Estimates, from a fitted model

Columns: ML-estimated ionisation energy [electronvolts]; ML-estimated band-gap energy [electron volts]; ML-estimated heat of formation [eV/atom]
cadmium oxide (Cd2O) (Pn-3m) is 5.37, 0.94, -0.70
Fm-3m Ar0.95Be0.05 is 12.60, 12.54, -0.98
P-3m1 BaBe2As2 is 3.80, 1.03, -0.74
CoFSeSr is 4.54, 1.22, -2.15
CuCClN is 6.36, 4.13, -0.03
SnH5CI1.27Br1.73N2 is 5.83, 1.98, -0.35
Sr15GaSn6SbP18 is 3.93, 1.00, -0.97
Cs6Na2Ag4SbAs3 is 2.51, 1.11, -0.46
Zr0.94Pb0.06Br3.23 is 5.85, 1.17, -1.60
BaNiSeF is 4.20, 1.38, -2.17
Cu1.87Li0.13SnS3 is 5.49, 1.04, -0.47
BaAgSeF is 4.82, 2.49, -2.23
barium zirconium ruthenium oxide (Ba3ZrRuO7) is 3.28, 1.15, -2.90
InCl3 is 8.96, 5.10, -1.40
thallium iron selenide (Tl4FeSe3) is 4.68, 0.84, -0.35
Ge0.95Se0.95Te0.05 is 5.16, 1.06, -0.27
ZrSe1.38S0.62 is 6.35, 1.25, -1.59
Si3As4 is 5.33, 1.10, -0.12
lutetium oxide (LuO2) is 5.91, 5.13, -3.35
CF6NSnCl3 is 9.28, 4.45, -1.33
strontium tin arsenide (Sr4Sn2As5) is 3.97, 0.57, -0.95
Ba0.97La0.03GeO3 is 6.60, 4.91, -2.64
rubidium aluminum arsenide (Rb3AlAs2) is 2.23, 1.25, -0.64
NaDyTe2 is 5.24, 2.12, -1.49
LiPS2 is 5.91, 2.25, -0.77
BaMgSeCl is 4.94, 2.90, -2.08
EuO0.9Te0.1 is 2.73, 1.23, -3.06
C2/c Cs3BAs2 is 2.88, 1.90, -0.47